Estimates for ideal, clean interfaces

compound	functional	remark	work of separation [J/m^2]
P6/mmm ThNi2(0001) on Pm-3n Mo3Ga(100)	estimated r2SCAN+rVV10	-	5.07
cubic ZrIr3(111) deposited on fcc Cu(111)	estimated r2SCAN+rVV10	-	3.82
CsCl-type TiTc(111) deposited on cubic ZrRh3(110)	estimated r2SCAN+rVV10	-	5.25
Fe2P-type Pd2Si(0001) deposited on hexagonal Tb(0001)	estimated r2SCAN+rVV10	-	3.75
orthorhombic Ir2Si(001) deposited on cubic ScSe(100)	estimated r2SCAN+rVV10	-	2.75
cubic SrZrO3(100) deposited on cubic CdS(100)	estimated r2SCAN+rVV10	-	1.18
monoclinic Ni3Sn4(001) deposited on hexagonal LaGa2(0001)	estimated r2SCAN+rVV10	-	2.37
ZnF2(110) (rutile structure) covered by Al(001)	estimated r2SCAN+rVV10	this method failed a lab check: a work of adhesion's change between two substrates	0.64
cubic PtAl(110) deposited on cubic AlAs(110)	estimated r2SCAN+rVV10	this method failed a lab check: work of separation	1.84
tetragonal HfH2(101) deposited on tetragonal RbAgO(110)	estimated r2SCAN+rVV10	this method failed a lab check: work of separation	1.39
monoclinic MgWO4(010) deposited on tetragonal Y2Ge2O7(001)	estimated r2SCAN+rVV10	-	1.36
tetragonal TiAl3(001) deposited on cubic Laves phase HfMo2(100)	estimated r2SCAN+rVV10	-	4.36
monoclinic MoO2(010) deposited on orthorhombic As2SO6(001)	estimated r2SCAN+rVV10	this method failed a lab check: work of separation	0.53
Ce(001) on Ni2Si(101) (Co2Si structure)	estimated r2SCAN+rVV10	this method has passed no lab check, and failed one on pairs that react	3.54
CuAu(101) on BaO-ended BaTiO3(001) (cubic perovskite structure)	estimated r2SCAN+rVV10	this method failed a lab check: a work of adhesion's change between two substrates	0.74
bcc Cr(110) deposited on cubic SrMg(110)	estimated r2SCAN+rVV10	-	2.15
hexagonal MoP(10-10) deposited on cubic CaF2(111)	estimated r2SCAN+rVV10	this method failed a lab check: work of separation	0.3
λ-LaBO3(101) deposited on tetragonal SrO2(001)	estimated r2SCAN+rVV10	-	0.62
Fm-3m TiC(100) on Fm-3m LiF(100)	estimated r2SCAN+rVV10	this method failed a lab check: work of separation	0.38
tetragonal TaP(103) deposited on orthorhombic CoGe2(201)	estimated r2SCAN+rVV10	-	2.3
α-W(100) deposited on rhombohedral NiS(11-20)	estimated r2SCAN+rVV10	-	3.93
hexagonal MoP(10-11) deposited on cubic BaNbO3(100)	estimated r2SCAN+rVV10	-	2.34
cubic Laves phase YRh2(110) deposited on orthorhombic ZnSb(100)	estimated r2SCAN+rVV10	this method failed a lab check: work of separation	2.62
orthorhombic Nb5B6(010) deposited on orthorhombic KAuO2(011)	estimated r2SCAN+rVV10	this method failed a lab check: work of separation	4.55
β-MoTe2(001) deposited on Co2Si-type Ni2Ge(101)	estimated r2SCAN+rVV10	-	1.07
TaN(10-10) [P-6m2] deposited on cubic Laves phase YNi2(111)	estimated r2SCAN+rVV10	-	2.96
anti-K2NiF4-type Ca4Bi2O(001) deposited on tetragonal YPO4(110)	estimated r2SCAN+rVV10	-	0.5
Pnma CaH2(011) on F-43m BeTe(110)	estimated r2SCAN+rVV10	-	1.05
cubic GaP(110) deposited on rhombohedral KPrO2(10-14)	estimated r2SCAN+rVV10	-	0.58
ZrO2(110) (polar orthorhombic hafnia structure) covered by Rh(001)	estimated r2SCAN+rVV10	this method failed a lab check: a work of adhesion's change between two substrates	1.82
CrSi2-type TaGe2(10-10) deposited on cubic InSb(100)	estimated r2SCAN+rVV10	this method failed a lab check: work of separation	1.59
tetragonal NbPd3(001) deposited on tetragonal Ba3In2O6(001)	estimated r2SCAN+rVV10	this method failed a lab check: work of separation	2.14